Q: What does ML-DFT (r2SCAN) give for a (100) slab of MgNiTa₄O₁₂ in Cmmm?
A: The ionisation energy is 7.33 eV.

Task: estimate the ML-DFT (r2SCAN) result for a (-111) slab of La₁₇GdO₂₄ICl₅ in P1.
Answer: ionisation energy 4.75 eV

Q: What does ML-r2SCAN+rVV10 give for a (02-21) slab of Cd₂GeTe₂Se in R3m?
A: The ionisation energy is 5.22 eV.

Q: What does ML-DFT (r2SCAN) give for a (10-12) slab of HfSi₂N₄ in P-3m1?
A: The ionisation energy is 5.51 eV.

Task: estimate the ML-DFT (r2SCAN) result for a (110) slab of Ba₃SiO₅ in I4/mcm.
Answer: ionisation energy 3.90 eV

Task: estimate the ML-DFT (r2SCAN) result for a (111) slab of Y₆IrO₁₂ in F-43m.
Answer: ionisation energy 5.75 eV

Task: estimate the ML-DFT (r2SCAN) result for a (01-1) slab of CuTa₂O₆ in P-1.
Answer: ionisation energy 7.20 eV

Q: What does ML-DFT (r2SCAN) give for the (110) surface of BZn3P3 in P41?
A: The ionisation energy is 4.96 eV.

Q: What does ML-DFT (r2SCAN) give for a (100) slab of SnV₂O₇ in Pa-3?
A: The ionisation energy is 8.81 eV.

Task: estimate the ML-DFT (r2SCAN) result for the (310) surface of NiPSe in Pbcn.
Answer: ionisation energy 5.34 eV

Task: estimate the ML-DFT (r2SCAN) result for a (01-15) slab of Cs₂BaV₂O₇ in R-3m.
Answer: ionisation energy 5.86 eV

Q: What does ML-DFT (r2SCAN) give for a (110) slab of GeSe in Fm-3m?
A: The ionisation energy is 4.55 eV.

Q: What does ML-DFT (r2SCAN) give for the (10-13) surface of Li2MgO2 in P-3m1?
A: The ionisation energy is 4.42 eV.

Task: estimate the ML-r2SCAN+rVV10 result for a (0001) slab of LaInS₂ in P6₃/mmc.
Answer: ionisation energy 5.18 eV

Q: What does ML-r2SCAN+rVV10 give for a (001) slab of Ba₂CuO₃ in Immm?
A: The ionisation energy is 2.18 eV.

Task: estimate the ML-DFT (r2SCAN) result for a (101) slab of BeInAl₂GeN₅ in P2₁.
Answer: ionisation energy 5.51 eV